crystal	method	remark	⟨CN_cation⟩
amorphous Al61Hf39 oxide	ML-r²SCAN+rVV10	a learned potential made the glass	5.33